# Properties predicted by machine learning for known or invented materials

[ML-r²SCAN] USb2 [P4/nmm], (001) surface: workfunction = 4.58 eV
[ML-r²SCAN with HSE06 band edges] Cu2ZnSnS4 [I-42m], Li on Zn's site, in the growth that favours it most (remark: further charges may be stable): defect formation energy at mid-gap = 0.23 eV
[ML-DD-r²SCANH] C2N2O5 [P21/m]: predicted band gap = 6.04 eV
[ML-r²SCAN] CuCoP [P4/nmm] (remark: without LO-TO splitting): highest Γ-point phonon frequency = 423 1/cm
[ML-r²SCAN] Ni [Fm-3m], dilute Ge solute: heat of solution ΔH_sol from the pure element = -0.78 eV
[ML-r²SCAN] Au4Rh3GaZrHf3O4 [I-4m2]: unscreened plasma frequency = 3.15 eV
[ML-HSE06] Ag7PS6 [P213], S interstitial (S_i) (remark: further charges may be stable): (+/0) level relative to the valence band maximum = 0.65 eV
[ML-r²SCAN with HSE06 band edges] VSi2/c-BN (001) metal-semiconductor junction (remark: this method failed a lab check): n-type Schottky barrier height = 2.99 eV
[ML-r²SCAN+rVV10] LiBr (100) [Fm-3m] deposited on La (0001) [P63/mmc] (remark: this method failed a lab check): interfacial work of separation = 0.62 J m-2
[an ML model of a dielectric-dependent hybrid with spin–orbit coupling] KxAg1−xTaO3 (x = 0.5)/AgTaO3 heterostructure on a (001) SrTiO3 substrate (remark: this method failed a lab check): barrier height for electrons going from K0.5Ag0.5TaO3 to AgTaO3 = 0.09 eV
[ML-r²SCAN] Na2SeO3 [I422]: high-frequency dielectric constant = 2.68
[ML-RPBE] Rh3Ge [Cmme], (001)-oriented surface: energy of carbon adsorption with the revised Perdew–Burke–Ernzerhof (RPBE) functional = 1.77 eV